ML-r²SCAN+rVV10 gives a hexagonal Ni3N(10-11)/trigonal SiO2(01-11) junction (remark: this method failed a lab check) a work of separation of 1.78 J/m².